Estimated by a model fitted to DFT

Formula; Method; Remark; Result
Be(0001) on SrHfO3(001) (orthorhombic perovskite structure); ML-predicted r2SCAN+rVV10; this method failed a lab check: a work of adhesion's change between two substrates; separation work 1.4 J/m^2
lanthanum antimonide (100) on a nickel (110) substrate; ML-predicted r2SCAN+rVV10; -; ideal work of separation (W_sep) 2.5 J/m^2
Ti2GaN (0001) on a neodymium hexaboride (111) substrate; ML-predicted r2SCAN+rVV10; -; ideal work of separation (W_sep) 4 J/m^2
scandium antimonide (100) on a Pd3S (001) substrate; ML-predicted r2SCAN+rVV10; -; ideal work of separation (W_sep) 1.9 J/m^2
HfW2 (111) on a neodymium antimonide (100) substrate; ML-predicted r2SCAN+rVV10; -; ideal work of separation (W_sep) 2.7 J/m^2
yttrium dititanate (100) on a cadmium metaarsenate (10-10) substrate; ML-predicted r2SCAN+rVV10; -; ideal work of separation (W_sep) 1.7 J/m^2
Pnnm CuSe2(101) on P63/mmc Ti(0001); ML-predicted r2SCAN+rVV10; -; ideal work of separation (W_sep) 4.2 J/m^2
F-43m InP(110) on Cmc21 K2S3(100); ML-predicted r2SCAN+rVV10; -; ideal work of separation (W_sep) 0.7 J/m^2